Estimates, from a fitted model

# ML-estimated band gap [eV]; ML-estimated volume per atom [Å³ per atom]
Rb0.85K0.15DyS2 is 3.78 27.1
YBiW2O9 is 3.27 13.75
Pnma SnSe0.87S0.092O0.008I0.03 is 0.91 27.0
NbHgSe2O7 is 3.43 14.57
Ba2AsBiSe5 is 1.20 30.2
K3Na0.25Ag0.75Te2 is 2.47 38.7
CsS3YZn is 3.32 26.7
SSe2Bi2 is 0.40 27.6
RbEuTe2 is 1.22 38.5
Pr2CaO4 is 4.72 15.27
H7N11 is 4.91 9.80
CaIr(BO3)2 is 1.63 10.42
P212121 BaLiEuSi3O9 is 3.41 13.04
Li5BN4 is 3.67 9.80
Cd1.88Sr0.12O is 1.10 17.41
Cu0.8Ag1.2CoSnS4 is 1.36 21.0
BiPS3 is 1.64 23.9
Eu2InSbO6 is 2.29 13.86
NaMn0.75Fe0.25PO4 is 3.69 11.58
Ag2CdGeS3.54Se0.46 is 2.10 23.0
RbSbP2S6 is 2.85 25.4
KMgAlH6 is 4.14 11.49
In1.2Au0.8O3 is 2.09 12.58
Cu0.75Ag1.25TeS3 is 1.46 21.9
CeV2CrO8 is 1.82 13.44
K6ReTe2I18 is 1.37 41.6
Cs4Mn3V3Sb5O20 is 2.15 17.88
I4/mmm Hg0.97Be0.03Br is 2.60 30.4
Ge0.1Pb0.9S0.08Se0.92 is 0.29 28.2
I-42m BaSiAg2S4 is 2.39 22.8
Ba3Sb4S9 is 2.02 27.6
Ca2V3Se5O18 is 2.56 13.49